Task: estimate the ML-r2SCAN+rVV10 result for Rb6AuBr5 in C2/m.
Answer: distance to the next valence band 0.67 eV

Q: What does ML-r2SCAN+rVV10 give for K$_2$PdSeS in P$\bar{1}$?
A: The distance to the next valence band is 0.17 eV.

Task: estimate the ML-r2SCAN+rVV10 result for Tl3AsS4 in Pnma.
Answer: distance to the next valence band 0.00 eV

Task: estimate the ML-r2SCAN+rVV10 result for Ge10H13O11Pr in P-1.
Answer: distance to the next valence band 0.07 eV

Task: estimate the ML-r²SCAN result for SrMgO$_2$ in R$\bar{3}$m.
Answer: distance to the next valence band 0.06 eV

Q: What does ML-r2SCAN+rVV10 give for PtP2S6 in R3?
A: The distance to the next valence band is 0.10 eV.

Q: What does ML-r²SCAN give for Sn2Zn2CsRb3 in No. 6?
A: The distance to the next valence band is 0.57 eV.

Task: estimate the ML-r²SCAN result for La2Hf2O7 in C2/m.
Answer: distance to the next valence band 0.13 eV

Q: What does ML-r²SCAN give for CsPNb$_2$O$_7$ in Pmc2$_1$?
A: The distance to the next valence band is 0.03 eV.

Task: estimate the ML-r²SCAN result for Ba4SiTe2 in I-42d.
Answer: distance to the next valence band 0.00 eV

Q: What does ML-r2SCAN+rVV10 give for C$_{14}$H$_{12}$F$_2$In in C2/c?
A: The distance to the next valence band is 0.00 eV.

Q: What does ML-r²SCAN give for NaPS2 in Cc?
A: The distance to the next valence band is 0.08 eV.

Task: estimate the ML-r2SCAN+rVV10 result for C$_8$H$_{10}$Br$_3$Cu$_2$SbO$_2$ in P$\bar{1}$.
Answer: distance to the next valence band 0.01 eV

Task: estimate the ML-r²SCAN result for Sc$_{10}$O$_{19}$ in P4$_2$/n.
Answer: distance to the next valence band 0.00 eV

Task: estimate the ML-r2SCAN+rVV10 result for Rb$_3$InAsP in Cc.
Answer: distance to the next valence band 0.03 eV

Q: What does ML-r²SCAN give for Na$_3$Sn$_3$Sb$_3$O$_{13}$ in P$\bar{1}$?
A: The distance to the next valence band is 0.56 eV.

Q: What does ML-r²SCAN give for GeOF2 in P4/mmm?
A: The distance to the next valence band is 0.10 eV.

Q: What does ML-r2SCAN+rVV10 give for SrZn$_4$Te$_5$ in P3m1?
A: The distance to the next valence band is 0.00 eV.

Q: What does ML-r2SCAN+rVV10 give for C$_7$H$_7$ClN$_2$ in P$\bar{1}$?
A: The distance to the next valence band is 0.03 eV.

Task: estimate the ML-r²SCAN result for In$_3$SbO$_7$ in Cmcm.
Answer: distance to the next valence band 0.03 eV

Task: estimate the ML-r²SCAN result for Mg$_3$BN$_3$ in P6$_3$/m.
Answer: distance to the next valence band 0.01 eV

Q: What does ML-r2SCAN+rVV10 give for Cs$_3$ZnCl$_5$ in Pnma?
A: The distance to the next valence band is 0.00 eV.

Q: What does ML-r2SCAN+rVV10 give for GeS in Pm-3m?
A: The distance to the next valence band is 1.17 eV.

Q: What does ML-r²SCAN give for BiRuIrTeSe$_2$ in Pc?
A: The distance to the next valence band is 0.27 eV.